formula, symmetry, system, theory, result
MnH2Se2O7, "C2/c, No. 15", temperature: 300 K, ML-r²SCAN+U, isotopically pure lattice thermal conductivity 1.7 W/(m K)
CaMgZn4Cd2S8, P-1, -, ML-r²SCAN+rVV10, mean lattice thermal conductivity with one isotope of each element at 300 K by the Boltzmann equation in r2SCAN 4 W/(m K)
MgB2TiO6, "R3, No. 146", temperature: 300 K, ML-r²SCAN, isotopically pure lattice thermal conductivity 13 W/(m K)
Al7Be3YB7N17, "P-1, No. 2", temperature: 300, ML-r²SCAN+rVV10, mean lattice thermal conductivity with one isotope of each element at 300 K by the Boltzmann equation in r2SCAN 22 W/(m K)
Cu6Gd8Ra3O22, "I41/a, No. 88", -, ML-r²SCAN, mean lattice thermal conductivity with one isotope of each element at 300 K by the Boltzmann equation in r2SCAN 2.7 W/(m K)
Sn3Li2O7, "Pbcm, No. 57", temperature: 300 K, ML-r²SCAN, isotopically pure lattice thermal conductivity 7 W/(m K)
CaTiO3, P-1, at 300 K, ML-r²SCAN, isotopically pure lattice thermal conductivity 4 W/(m K)
SrLaO4B, "Pnma, No. 62", temperature: 300 K, ML-r²SCAN, isotopically pure lattice thermal conductivity 2.4 W/(m K)
Zn3HgSe4, "Cc, No. 9", temperature: 300, ML-r²SCAN, mean lattice thermal conductivity with one isotope of each element at 300 K by the Boltzmann equation in r2SCAN 2.2 W/(m K)
AlMn2SiS4, "Fmm2, No. 42", temperature: 300 K, ML-r²SCAN, isotopically pure lattice thermal conductivity 4 W/(m K)
ZnHgCaSb2, "Pnma, No. 62", temperature: 300, ML-r²SCAN+rVV10, mean lattice thermal conductivity with one isotope of each element at 300 K by the Boltzmann equation in r2SCAN 0.5 W/(m K)
GeSi9C10, P3m1, temperature: 300, ML-r²SCAN, mean lattice thermal conductivity with one isotope of each element at 300 K by the Boltzmann equation in r2SCAN 279 W/(m K)